Properties predicted by machine learning for real and hypothetical materials:

Task: estimate the ML-r²SCAN result for Hf3Rh5 (Pbam).
Answer: daylight through a 10 nm film 21.4 %

Q: What does ML-r²SCAN give for neodymium platinum antimonide (NdPtSb$_2$) (P4/nmm, tetragonal)?
A: The daylight through a 10 nm film is 34.9 %.

Task: estimate the ML-r²SCAN result for RaLaAl3FeNi4 (P4mm).
Answer: daylight through a 10 nm film 31.2 %

Q: What does ML-r²SCAN give for LaPd$_2$Ni intermetallic (Pnma, orthorhombic)?
A: The daylight through a 10 nm film is 21.8 %.

Task: estimate the ML-r²SCAN result for Sr$_2$Mg$_3$Ag$_4$ intermetallic (Cmce, orthorhombic).
Answer: daylight through a 10 nm film 41.5 %

Q: What does ML-r²SCAN give for Ti$_3$Ni$_{12}$Bi intermetallic (P4/mmm, tetragonal)?
A: The daylight through a 10 nm film is 12.0 %.

Task: estimate the ML-r²SCAN result for Ni$_8$Sn$_2$Ga intermetallic (C2/m, monoclinic).
Answer: daylight through a 10 nm film 33.5 %

Q: What does ML-r²SCAN give for Ag$_2$BeGeTe$_4$ (I$\bar{4}$2m, tetragonal)?
A: The daylight through a 10 nm film is 57.2 %.

Q: What does ML-r²SCAN+rVV10 give for chromium platinum telluride (CrPtTe$_5$) (Cmcm, orthorhombic)?
A: The daylight through a 10 nm film is 25.6 %.

Task: estimate the ML-r²SCAN result for Ca$_2$AgAl$_3$ intermetallic (Fmmm, orthorhombic).
Answer: daylight through a 10 nm film 34.6 %

Task: estimate the ML-r²SCAN result for La$_3$Mg$_2$Pd$_3$ intermetallic (P6$_3$/mcm, hexagonal).
Answer: daylight through a 10 nm film 33.8 %

Q: What does ML-r²SCAN give for CuBe$_3$ intermetallic (Pm$\bar{3}$m, cubic)?
A: The daylight through a 10 nm film is 47.1 %.

Q: What does ML-r²SCAN give for SrYSn2Pt4 (C2)?
A: The daylight through a 10 nm film is 35.7 %.

Task: estimate the ML-r²SCAN result for La$_2$Mg$_4$FeAu intermetallic (Amm2, orthorhombic).
Answer: daylight through a 10 nm film 22.6 %

Q: What does ML-r²SCAN give for Mg2AlCo3Si8 (C2/m)?
A: The daylight through a 10 nm film is 24.3 %.

Task: estimate the ML-r²SCAN result for Dy$_6$SnGe$_2$S$_3$ (C2/m, monoclinic).
Answer: daylight through a 10 nm film 40.7 %